Formula & Space group & Case & Functional & Result \\
\hline
Mg30MnTiO32 & P4/mmm & at 300 K & ML-r2SCAN meta-GGA & isotopically pure κ_ph 28 W/m·K \\
orthorhombic RbOsO₃ & Pnma & T = 300 K & ML-r2SCAN meta-GGA & isotopically pure κ_ph 4 W/m·K \\
Si3O3N2 & Cmc21 & at 300 K & ML-r2SCAN meta-GGA & isotopically pure κ_ph 35 W/m·K \\
monoclinic Co₃B₇O₁₃Cl & P2/c & T = 300 K & ML-r2SCAN+U & isotopically pure κ_ph 6 W/m·K \\
trigonal H₂O₃ & P3₁21 & - & ML-r2SCAN meta-GGA & lattice contribution to the thermal conductivity at 300 K (directional average, single isotope per element, r2SCAN + BTE) 2.4 W/m·K \\
PdHfF6 & P-31c & at 300 K & ML-r2SCAN meta-GGA & isotopically pure κ_ph 2.9 W/m·K \\
trigonal ZnZrSe₃ & P3̄m1 & - & ML-r2SCAN+rVV10 & lattice contribution to the thermal conductivity at 300 K (directional average, single isotope per element, r2SCAN + BTE) 2.8 W/m·K \\
monoclinic MgSeO₄ & P2₁/c & temperature: 300 & ML-r2SCAN meta-GGA & lattice contribution to the thermal conductivity at 300 K (directional average, single isotope per element, r2SCAN + BTE) 5 W/m·K \\